Estimated by a model fitted to DFT

trigonal Li2CeP2 (0001) covered by rhombohedral PtTe (0001) was studied in ML-estimated r2SCAN+rVV10 (remark: this method failed a lab check: work of separation), where its work of separation equals 0.69 J/m^2.